These calculated values have been blurred a little, so none is exact.

The approximate HSE06 functional places the binding energy (Fermi energy at the conduction band edge, energy released on pairing) for the (O(N) + H(i)) complex in zinc-blende BN at about 1.7 eV.
The approximate r2SCAN result for the binding energy ((F(O)–Sr(Hf)) (q = -1) from F(O) (q = +1) + Sr(Hf) (q = -2), energy released on pairing) of the (F(O) + Sr(Hf)) complex in HfO2 (Pca2_1) is 0.63 eV.
Applied to Ga on Zn's site next to a vacancy of O in InGaZnO4 (P2/m, an ordered alloy), approximate PBE0 gives the binding energy ((Ga(Zn)–V(O)) (q = +3) from Ga(Zn) (q = +1) + V(O) (q = +2), energy released on pairing) as about -0.93 eV.
Result for C on O's site next to Ta on Hf's site in HfO2 (Pca21) (remark: some electrons of C_O–Ta_Hf(-5) may be the host's own; C_O–Ta_Hf(-5) may not be converged; some electrons of Ta_Hf(-3) may be the host's own), approximate PBE0 level, binding energy ((C(O)–Ta(Hf)) (q = -5) from C(O) (q = -2) + Ta(Hf) (q = -3), energy released on pairing): about -0.43 eV.
The approximate PBE0 value of the binding energy ((Al(Si)–O(N)) (q = -2) from Al(Si) (q = -1) + O(N) (q = -1), energy released on pairing) for the (Al(Si) + O(N)) complex in β-Si3N4 (remark: the host may rearrange around Al_Si–O_N(-2); the host may rearrange around O_N(-1)) is -0.3 eV.
For the (F(O) + V(Zr)) complex in ZrSiO4 (I4_1/amd), the approximate PBE0 binding energy ((F(O)–V(Zr)) (q = -1) from F(O) (q = +1) + V(Zr) (q = -2), energy released on pairing) is about 1.55 eV.
